crystal	symmetry	system	method	remark	result
amorphous germanium-tellurium-selenium (5 at.% Ge, 30 at.% Te and 65 at.% Se)	-	-	ML-r²SCAN with HSE06's shift	a learned potential made the glass; this method failed a lab check	estimated Tauc bandgap Eg 1.00 eV
tetragonal Ru2SbTaTeZr	P-4m2, No. 115	temperature: 300	ML-r2SCAN	-	isotopically pure average lattice thermal conductivity at 300 K (r2SCAN, BTE) 17.1 W m⁻¹ K⁻¹
hexagonal In3La2Pt	P63/mmc, No. 194	-	ML-r2SCAN	-	modulus of rigidity 37.4 GPa
trigonal AlF12Rb3Sc2	P31, No. 144	vacancy on the Sc sublattice (V(Sc)), in the growth that favours it most	ML-r²SCAN with HSE06 band edges	further charges may be stable	E_form (EF at midgap) 0.45 eV
amorphous H38Cu28N14O20 at 2.696 g/cm³	-	-	ML-r²SCAN+rVV10	a learned potential made the glass	modulus of elasticity 166 GPa
cubic CSc3Sn(110) slab	Pm-3m, No. 221	-	ML-r2SCAN	-	E_surf 1.76 J m⁻²
a-Hf36.3O45.9N17.8	-	-	ML-r2SCAN	a learned potential made the glass	static relative permittivity εr 22.9
β-AlxIn1−xGaO3 (x = 0.5)/β-(AlxGa1−x)2O3 (x = 0.125) interface, pseudomorphic on β-Al0.5In0.5GaO3(001)	-	-	an ML model of a dielectric-dependent hybrid with spin–orbit coupling	this method failed a lab check	conduction-band edge of β-Al0.25Ga1.75O3 above that of β-Al0.5In0.5GaO3 0.08 eV